# Values estimated by a neural network for materials that may not exist (not first-principles results)

BL Y2GeI2 (SG #166); ML-r2SCAN+rVV10 (remark: this method failed a lab check); interlayer separation energy: 0.22 J/m^2